melt-quenched amorphous hafnium yttrium niobium oxynitride (Hf0.78Y0.15Nb0.07O1.33N0.42) | ML-r2SCAN with HSE06's shift (remark: a learned potential made the glass; this method failed a lab check) | predicted optical band gap Eg from the Tauc plot: 3.5 eV